Throughout this document, values are a machine-learned model's estimates of what the named functional would produce, not calculations or measurements. Some random noise has been added.

For an interstitial W atom trapped by the Bi3V cluster in Si, the sequential binding energy (energy with which the preformed neutral cluster holds one further neutral interstitial) at the ML-HSE06 level of theory is 1.5 eV.
In the case of the NiAl(110)/Y-ended aluminium diboride-type YB2(11-21) interface with Ti impurities at 1.2e15 cm⁻² (remark: not checked against measurements), the work of adhesion (energy per area to part the interface into relaxed surfaces, leaving the impurity where the energy is lower) from ML-r2SCAN is about 2.7 J/m2.
[ML-HSE06] The neutral binding energy (referenced to the two isolated neutral defects, positive if pairing is favoured) for a single S interstitial paired with a single Mg atom replacing Ge at nearest-neighbour distance in SiGe, ordered as zinc blende (the real alloy is random) is 1.9 eV.
With ML-r2SCAN+rVV10, the work of separation (relaxed, with the impurity staying on whichever surface gives the lower energy) for Tl(0001) bonded to O-ended PtCoO2(0001) (delafossite structure) with N at 5.6 atoms per nm² in between (remark: this method has passed no lab check, and failed one on pairs that react) is 0.43 J/m2.
Entry for a complex of the Fe_Si substitutional defect and a single Mn atom replacing Si at nearest-neighbour separation in Si (Fd-3m): ML-HSE06 neutral-pair binding energy = 1.5 eV.
The ML-r2SCAN+rVV10 data give the film-substrate work of separation (including relaxation, with the impurity remaining on the surface where it is more stable) for an interface holding Si at 2.1 atoms per nm² between Ag(111) and Ti-ended Ti5Si3(0001) (Mn5Si3 structure) (remark: this method has passed no lab check, and failed one on pairs that react) as 2.1 J/m².
ML-r2SCAN | a single S atom replacing Si where amorphous Sc2O3 meets Si3Ge(001) (remark: an idealized interface; a learned potential made the glass) | interfacial segregation energy | -1.6 eV
With exchange and correlation described by ML-r2SCAN, the impurity-modified work of separation for the Al3Sc(111)/WSi2(001) (molybdenum disilicide structure) boundary decorated with B at a dose of 4.9e14 cm^-2 (remark: not checked against measurements) is about 2.16 J/m2.
Result for a single Bi atom replacing C in the first coordination shell of the Se-on-C substitution in 4H-SiC, ML-HSE06 level, pair dissociation energy (energy needed to split the neutral pair into isolated neutral defects): -0.2 eV.
If ML-r2SCAN is used for one Sn atom in place of a host Si atom at the plane of contact between Li (bcc) and Si(001) (remark: an idealized interface), the resulting segregation energy (dopant energy at the best interface site minus that inside the semiconductor) is -1.34 eV.
In the case of a defect pair in GaAs (F-43m) with interstitial Ni next to the Si-on-Ga substitution, the binding energy (separated minus paired, all defects neutral) from ML-HSE06 is 0.6 eV.
Density functional theory with ML-HSE06 puts the defect-pair binding energy for SiGe with Ca substituting for Si sitting right next to interstitial Mn (remark: all defects neutral) at 2.0 eV.
System: CaSi on Si(110) with Cu at an interstitial site at the interface (remark: an idealized interface); functional: ML-r2SCAN; segregation energy per atom (most stable interface position minus a position inside the semiconductor): -0.75 eV.
The ML-HSE06 data give the sequential binding energy (energy with which the preformed neutral cluster holds one further neutral interstitial) for the Ti interstitial added to a vacancy decorated with two Ge on adjacent substitutional sites in silicon as 2.5 eV.
In ML-HSE06, the neutral-pair binding energy (positive when the pair is more stable than its separate neutral parts) associated with zinc-blende CdTe with substitutional P on the Cd site sitting right next to an extra Ag atom between lattice sites is 1.0 eV.
For the Ga(010)/rock salt-type VN(110) stack with an amount of Ti equivalent to 1.50 ML between the layers (remark: not checked against measurements), the relaxed separation energy per unit area at the ML-r2SCAN level of theory is 3.90 J/m².
Result for In(101) on Sr-ended cubic perovskite-type SrVO3(001) with 1/4 ML of Mn trapped beneath the film (remark: this method has passed no lab check, and failed one on pairs that react), ML-r2SCAN+rVV10 level, interfacial work of separation (both surfaces relaxed, impurity retained by the one that binds it more strongly): 0.9 J/m2.
Next is substitutional B on the Ge site at the junction of TaAl3 and Ge(110) (remark: an idealized interface), where ML-r2SCAN puts the dopant segregation energy (positive if the dopant prefers the semiconductor interior to every interface site) at 0.14 eV.
